None of the values below was calculated or measured; each is a machine-learned estimate of what the named method would yield. Some random noise has been added.

Note on a pair of adjacent defects in ZnTe comprising Cu on the Zn sublattice and an empty Zn lattice site: neutral-state binding energy with ML-estimated HSE06 is 0.25 eV.
Method: ML-estimated HSE06; property: binding energy (neutral pair relative to its separate neutral parts, positive if bound); structure: an extra Na atom between lattice sites in the first coordination shell of interstitial S in silicon; value: 0.79 eV.
Evaluating the work of separation for the Fe(110)/BaO-ended BaTiO3(001) (cubic perovskite structure) interface after the addition of S at a dose of 1.1e15 cm^-2 (remark: not checked against measurements) with ML-estimated r2SCAN gives 0.0 J/m².
With ML-estimated HSE06, the defect-pair binding energy for the nearest-neighbour pair of one Ag atom adsorbed on the sheet and one Ni atom adsorbed on the sheet in monolayer MoS2 (remark: all defects neutral) is 1.3 eV.
Question: For the Nb(110)/corundum-type Al2O3(11-20) interface after the addition of an amount of Cl equivalent to 0.20 ML (remark: not checked against measurements), what is the work of separation in ML-estimated r2SCAN? Answer: 0.4 J/m2.
Next is P at a site normally held by Si paired with the Co-on-Ge substitution at nearest-neighbour distance in SiGe (F-43m), where ML-estimated HSE06 puts the defect-pair binding energy (all species neutral, positive for attraction) at 2.1 eV.
Next is a complex of a single Ni interstitial and Zr at an interstitial site at nearest-neighbour separation in Ge (Fd-3m), where ML-estimated HSE06 puts the binding energy (separated minus paired, all defects neutral) at 1.0 eV.
The ML-estimated r2SCAN+rVV10 value of the relaxed separation work for Pb(111)/NaCl(110) (rock salt structure) with a sheet density of 9.1e14 B atoms per cm² between film and substrate (remark: this method failed a lab check: a work of adhesion's change between two substrates) is about 0.3 J/m2.
Note on an interstitial Sc atom and H on the As sublattice in adjacent positions in the GaAs lattice: association energy (energy released on pairing, with all species neutral) with ML-estimated HSE06 is about 2.0 eV.
In this work, the pair binding strength (energy by which the neutral pair lies below its separate neutral constituents) for interstitial Co in the first coordination shell of the Ba-on-Ge substitution in Ge (Fd-3m) at the ML-estimated HSE06 level is about 1.91 eV.
Q: What is the ML-estimated HSE06 binding energy (cost of moving the two defects far apart, all species neutral) for the La_Ge substitutional defect in the first coordination shell of substitutional Sr in Ge (Fd-3m)? A: 1.85 eV.
In this work, the bulk-to-interface transfer energy (dopant energy at the best interface site minus that in the semiconductor) for LaB6 (relaxed from COD 2104747) on Si(001) with an extra Zr atom between lattice sites at the interface (remark: an idealized interface) at the ML-estimated r2SCAN level is -2.3 eV.
The neutral-pair binding energy obtained with ML-estimated HSE06 for an interstitial Ni atom and the Ga monovacancy on neighbouring sites in GaN (P63mc) is 7.02 eV.
The pair dissociation energy (energy needed to split the neutral pair into isolated neutral defects) obtained with ML-estimated HSE06 for Mn substituting for Ge in the first coordination shell of a single Mn interstitial in SiGe, ordered as zinc blende (the real alloy is random) is 2.37 eV.
At the ML-estimated HSE06 level, the binding energy of the added interstitial for one Al atom in an interstitial position bound to a complex of one vacancy and four Si on adjoining lattice sites in Ge (remark: all defects neutral) is 5.7 eV.
Based on ML-estimated HSE06, the binding energy (cost of moving the two defects far apart, all species neutral) for rutile SnO2 containing one F atom in an interstitial position and Mn on the Sn sublattice as nearest neighbours is estimated at 1.95 eV.
